{"formula": "In0.5625Al0.1875Ga0.25As0.625P0.375–Al0.75Ga0.25As0.625Sb0.375 heterointerface, pseudomorphic on GaAs(001)", "xc": "ML-HSE06 with spin–orbit coupling", "remark": "this method failed a lab check", "hole barrier from the first layer into the second [eV]": -0.36}
{"formula": "strontium in silver at 550 K", "xc": "ML-r²SCAN", "free energy of segregation to grain boundaries [eV]": -0.92}